FrNaHgSe2 (Cmme); ML-r2SCAN meta-GGA; effective mass of electrons: 0.37 m_e
C10H12N4O5 (P-1); ML-r2SCAN+rVV10; effective mass of electrons: 7.9 m_e
M-SmTaO4; ML-r2SCAN meta-GGA; effective mass of electrons: 1.39 m_e
Cs4Na6VHg3Te10 (I-42d); ML-r2SCAN+rVV10; effective mass of electrons: 3.2 m_e
La3Sc5SnO14 (P321); ML-r2SCAN meta-GGA; effective mass of electrons: 1.74 m_e
Pt3Br4Cl2 (F-43m); ML-r2SCAN+rVV10; effective mass of electrons: 1.09 m_e
SrY2S3O (Pmn21); ML-r2SCAN+rVV10; effective mass of electrons: 0.61 m_e
KRuF5 (P4/mmm); ML-r2SCAN meta-GGA; effective mass of electrons: 21.4 m_e